Neural-network predictions for materials that may not exist (not first-principles results)

We ran ML-RPBE on the (0001) surface of B2RuGa3 (P6_3/mmc, hexagonal) and found that its RPBE ΔE_ads(*N) is 0.5 eV. When the (001) surface of PtTi (Cmme, orthorhombic) is calculated with ML-r2SCAN, the E_ads(H) from r2SCAN is -0.7 eV. When the (111) surface of V3BC2 (Cmcm, orthorhombic) is calculated with ML-RPBE, the RPBE ΔE_ads(*H) is -0.4 eV. We ran ML-RPBE on the (11-26) surface of Ba2TmZn4GaPd (R-3m, rhombohedral) and found that its RPBE ΔE_ads(*H) is -0.4 eV. When the (110) surface of D03 Fe3Ni is calculated with ML-r2SCAN, the ΔE_ads(NH3) at the r²SCAN level is -0.9 eV. We ran an ML model of the study of adsorption in HSE06 (starting from r²SCAN's structures) on the (10-12) surface of TiZnSn (P6_3mc, hexagonal) and found that its E_ads(S) from HSE06 is -2.4 eV. When the (101) surface of Ni2PtGe (I4/mcm, tetragonal) is calculated with ML-RPBE, the RPBE ΔE_ads(*H) is -0.5 eV. We ran ML-RPBE on the (010) surface of Ca2Al2Sn (Cmcm, orthorhombic) and found that its RPBE ΔE_ads(*N) is 0.0 eV. We ran ML-RPBE on the (0001) surface of Y2In3C4 (P6_3/mmc, hexagonal) and found that its RPBE ΔE_ads(*H) is -0.1 eV. We ran ML-r2SCAN on the (112) surface of AuRu2Pt2 (Fddd, orthorhombic) and found that its E_ads(H) from r2SCAN is -0.6 eV. When the (010) surface of CaMnZr2N4 (Cmcm, orthorhombic) is calculated with ML-r2SCAN, the E_ads(H) from r2SCAN is -0.4 eV. We ran an ML model of the study of adsorption in HSE06+D4 (starting from r²SCAN's structures) on the (101) surface of Fr3RbTe2 (P-4m2, tetragonal) and found that its hydrogen adsorption energy E_ads at the HSE06-D4 level is 0.7 eV. We ran ML-r2SCAN on the (001) surface of DyFe5B2 (Immm, orthorhombic) and found that its E_ads(H) from r2SCAN is -0.9 eV. When the (001) surface of Mg2CuGa6 (C2/m, monoclinic) is calculated with ML-RPBE, the RPBE ΔE_ads(*H) is 0.3 eV. When the (100) surface of Fe2W3O12 (Ia-3d, cubic) is calculated with an ML model of the study of adsorption in HSE06 (starting from r²SCAN's structures), the E_ads of OH (HSE06) is 2.2 eV. When the (100) surface of RaCaMn2O6 (Imm2, orthorhombic) is calculated with ML-r2SCAN, the E_ads(H) from r2SCAN is -1.9 eV.